Estimates for ideal, clean interfaces

According to ML-r2SCAN+rVV10, the Na(110)/Si-terminated Ti3SiC2(0001) (312 MAX type) interface (remark: this method has passed no lab check, and failed one on pairs that react) has a work of separation of 1.4 J m⁻².

At the ML-r2SCAN+rVV10 level, cubic KZnF3(100) on a tetragonal Ba2PbO4(001) substrate shows a work of separation of 0.9 J m⁻².

At the ML-r2SCAN+rVV10 level, C15 NdPt2(110) on a hexagonal Tc(0001) substrate shows a work of separation of 3.6 J m⁻².

According to ML-r2SCAN+rVV10, monoclinic BiVO4(11-1) on a CaFe2O4-type SrIn2O4(001) substrate has a work of separation of 0.9 J m⁻².

According to ML-r2SCAN+rVV10, tetragonal Ta2Se(001) on a hexagonal AgCoO2(0001) substrate (remark: this method failed a lab check: work of separation) has a work of separation of 1.1 J m⁻².

According to ML-r2SCAN+rVV10, I-43d Y2C3(110) on Pnma Sr3SiO(100) (remark: this method failed a lab check: work of separation) has a work of separation of 1.6 J m⁻².

According to ML-r2SCAN+rVV10, Fd-3m YNi2(110) on P212121 ZnO2H2(001) (remark: this method failed a lab check: work of separation) has a work of separation of 2 J m⁻².

According to ML-r2SCAN+rVV10, the Ni(001)/SiO2(001) (α-cristobalite structure) interface (remark: this method failed a lab check: a work of adhesion's change between two substrates) has a work of separation of 2.1 J m⁻².

At the ML-r2SCAN+rVV10 level, hexagonal Ru(10-10) on a cementite-type Cr3C(010) substrate shows a work of separation of 7.2 J m⁻².

At the ML-r2SCAN+rVV10 level, double perovskite Ca3WO6(001) on a rhombohedral NaErS2(10-14) substrate shows a work of separation of 1.4 J m⁻².

At the ML-r2SCAN+rVV10 level, tetragonal Ba3In2O6(001) on a half-Heusler ZrCoBi(110) substrate shows a work of separation of 1.6 J m⁻².

According to ML-r2SCAN+rVV10, the Co(0001)/Zr-terminated ZrB2(0001) (aluminium diboride type) interface (remark: this method has passed no lab check, and failed one on pairs that react) has a work of separation of 4.8 J m⁻².

At the ML-r2SCAN+rVV10 level, the Ca(001)/NiGe(011) (MnP type) interface (remark: this method has passed no lab check, and failed one on pairs that react) shows a work of separation of 2.3 J m⁻².

At the ML-r2SCAN+rVV10 level, hexagonal Mo2GaC(0001) on a cubic HoTl(111) substrate shows a work of separation of 3.3 J m⁻².

At the ML-r2SCAN+rVV10 level, the Rh(001)/ZnO(11−20) (wurtzite type) interface (remark: this method failed a lab check: a work of adhesion's change between two substrates) shows a work of separation of 1.8 J m⁻².

At the ML-r2SCAN+rVV10 level, ε-GaSe(0001) on a trigonal SrMg2As2(0001) substrate shows a work of separation of 0.3 J m⁻².